Crystal; Symmetry; Case; Functional; Remark; Ionization potential [eV]
CsLiZn2O3; P42/mnm; (1 0 0) surface; ML-r2SCAN+rVV10; -; 3.84
Ba2ZnTeO6; C2/m; (11-1) surface; ML-r2SCAN meta-GGA; -; 4.93
Nd3N2TeBr; Pnma; (1 0 0) surface; ML-r2SCAN+D4; 4f levels left out; 4.66
Tl10Zn5B6As4O25; P-1; (1 0 -1) surface; ML-r2SCAN meta-GGA; -; 5.36
alpha-Ca2P2O7; -; (0 1 0) surface; ML-DFT (PBEsol); -; 6.76
Li2O; Fddd; (0 0 1) surface; ML-r2SCAN+U; -; 4.09
Rb6(BO4)(BO3); P-1; (1 0 -2) surface; ML-r2SCAN meta-GGA; -; 2.57
In6As2Se5S; Pm; (1 0 0) surface; ML-r2SCAN+rVV10; -; 5.84